Machine-learning estimates, not calculations

Fd-3m LaMg2(100) on I-42m Cu2HgGeS4(001) | surrogate r2SCAN+rVV10 (remark: this method failed a lab check: work of separation) | work per unit area to separate the interface into two free surfaces: 2.29 J/m2
P63/mmc Re(0001) on Pnma TiSi(210) | surrogate r2SCAN+rVV10 | work per unit area to separate the interface into two free surfaces: 4.29 J/m2
P21/m Nb2Se3(10-1) on Pnnm CaCl2(010) | surrogate r2SCAN+rVV10 (remark: this method failed a lab check: work of separation) | work per unit area to separate the interface into two free surfaces: 0.23 J/m2
C49 zirconium disilicide (001)/orthorhombic lanthanum rhodate (110) stack | surrogate r2SCAN+rVV10 (remark: this method failed a lab check: work of separation) | work per unit area to separate the interface into two free surfaces: 2.84 J/m2
cubic YMg(100)/cubic xenon(100) stack | surrogate r2SCAN+rVV10 (remark: this method failed a lab check: work of separation) | work per unit area to separate the interface into two free surfaces: 0.19 J/m2
hexagonal SrCuAs(10-12)/t-ZrO<sub>2</sub>(101) stack | surrogate r2SCAN+rVV10 | work per unit area to separate the interface into two free surfaces: 0.99 J/m2
full-Heusler Co<sub>2</sub>FeAl(100)/cubic rubidium fluoride (100) stack | surrogate r2SCAN+rVV10 (remark: this method failed a lab check: work of separation) | work per unit area to separate the interface into two free surfaces: 0.36 J/m2
trigonal platinum diselenide (0001)/orthorhombic potassium triselenide (110) stack | surrogate r2SCAN+rVV10 (remark: this method failed a lab check: work of separation) | work per unit area to separate the interface into two free surfaces: 0.33 J/m2
Fm-3m NbC(100) on I4/mmm CaO2(001) | surrogate r2SCAN+rVV10 (remark: this method failed a lab check: work of separation) | work per unit area to separate the interface into two free surfaces: 1.55 J/m2
cubic carbon(100)/cubic aluminum arsenide (100) stack | surrogate r2SCAN+rVV10 | work per unit area to separate the interface into two free surfaces: 2.76 J/m2
R-3m BaGeF6(01-12) on R-3c AlF3(01-12) | surrogate r2SCAN+rVV10 | work per unit area to separate the interface into two free surfaces: 1.34 J/m2
MAX-phase V<sub>2</sub>GaC(0001)/rhombohedral sodium yttrium sulfide (10-14) stack | surrogate r2SCAN+rVV10 (remark: this method failed a lab check: work of separation) | work per unit area to separate the interface into two free surfaces: 1.63 J/m2